# ML estimates for real and hypothetical materials (not calculations)

[ML-r²SCAN shifted to the HSE06 gap] monoclinic CaTa₂O(N₄O₁₃)(N₂O₇) (C2/m): Abbe number = 33.1
[ML-r2SCAN meta-GGA] orthorhombic La₄Y₄GeSe₃S₃ (Pmmm): unscreened plasma energy of free electrons = 4.17 eV
[ML-r2SCAN meta-GGA] trigonal Ta₃SiCr₈ (P3m1): interband ε2 (0.75 eV) = 55
[ML-r²SCAN+rVV10] Ti₅Al₂C₃(0001) (R3̄m) on top of Nb₃Se₄(101̄0) (P6₃/m): contact potential = 0.68 eV
[ML-r²SCAN+rVV10 and r²SCAN] monoclinic TeOBr₂ (P2₁): strongest infrared line's intensity = 644 km/mol
[ML-r2SCAN meta-GGA] Zr16Zn3Ni9Pd4 (Pmm2): highest plasma frequency = 3.13 eV
[ML-r²SCAN+SOC] KTa(PO4)2 (P-3): conduction spin splitting = 0.0 meV
[ML-HSE06 hybrid DFT] tetragonal TlBa₆In₂Ta₃O₁₈ (I4/m): estimated least direct gap = 4.46 eV